Calculated results with some random noise added

We ran approximate HSE06 on Cl on O's site next to a vacancy of O in monoclinic ZrO2 (space group P21/c) and found that its fixed-charge binding energy (q = 0) is 0.24 eV.
When F on O's site next to Mg on Hf's site in polar orthorhombic HfO2 is calculated with approximate HSE06 (remark: the host may rearrange around Mg_Hf(0)), the neutral binding energy is 5.03 eV.
When the nearest-neighbour pair of an empty In lattice site and one Al atom in place of a host Ga atom in crystalline InGaZnO4, with Ga and Zn ordered in rows is calculated with approximate HSE06 (remark: the host may rearrange around Al_Ga–v_In(0); Al_Ga–v_In can rearrange into a lower defect; the host may rearrange around v_In(0)), the binding energy evaluated at the valence band's top is 0.01 eV.
We ran approximate HSE06 on Al on Si's site next to Al on Si's site in zircon-type HfSiO4 (remark: the host may rearrange around Al_Si–Al_Si(+1)) and found that its thermodynamic charge transition level (+1/0) from the valence band is 0.37 eV.
We ran approximate HSE06 on C on N's site next to P on Si's site in β-Si3N4 and found that its binding energy (positive if they attract) (C_N(-1) + P_Si(+1) → C_N–P_Si(0)) is 1.4 eV.
We ran approximate HSE06 on a complex of a H atom at an interstitial site and a H interstitial in 4H-SiC (space group P63mc) and found that its energy of the +2/0 transition below the conduction band bottom is 2.17 eV.
We ran approximate HSE06 on substitutional Y on the Zr site as a nearest neighbour of C substituting for O in Hf0.5Zr0.5O2 in hafnia's polar orthorhombic form, with Hf and Zr in alternate (001) planes and found that its pair binding energy at total charge +1 is 0.65 eV.
We ran approximate HSE06 on the Ge_Si-Fe_i pair in silicon and found that its energy released by the reaction Ge_Si(0) + Fe_i(+1) → Ge_Si–Fe_i(+1) is -0.13 eV.
We ran approximate HSE06 on one Fe atom in place of a host Ga atom and one As atom in place of a host N atom on neighbouring sites in wurtzite GaN (space group P63mc) and found that its binding energy (positive if they attract) (As_N(+1) + Fe_Ga(0) + h⁺ → As_N–Fe_Ga(+2)) is 0.93 eV.
When the Li_Al-O_N complex in wurtzite AlN is calculated with approximate HSE06, the binding energy of the complex formed via Li_Al(-1) + O_N(+1) → Li_Al–O_N(0) is 1.62 eV.
We ran approximate HSE06 on the Mg-on-Al substitution paired with substitutional N on the O site at nearest-neighbour distance in alpha-Al2O3 (space group R-3c) and found that its depth of the +2/+1 level below the CBM is 6.61 eV.
We ran approximate r2SCAN on the interstitial Ga atom carrying total charge +3 in LaAlO3 (space group R-3c) (rhombohedral) and found that its rate-limiting migration barrier (along [1 2 -1]) is 0.36 eV.
We ran approximate HSE06 on a nearest-neighbor pair of carbon on the oxygen site and boron at a silicon site in α-quartz SiO2 and found that its binding energy (positive if they attract) (B_Si(-1) + C_O(+2) → B_Si–C_O(+1)) is 5.31 eV.
We ran approximate HSE06 on Y occupying one Ge site and Y substituting for Ge side by side in alpha-quartz GeO2 (remark: Y_Ge–Y_Ge(-2) has rearranged away from the named sites) and found that its position of the 0/-2 level above the VBM is 3.07 eV.